Estimated by a model fitted to DFT

Cu at an interstitial site and I on the O sublattice side by side in corundum (Al2O3) was studied in surrogate HSE06 (remark: shallow levels aren't counted), where its +2/0 level relative to the VBM equals 6.53 eV.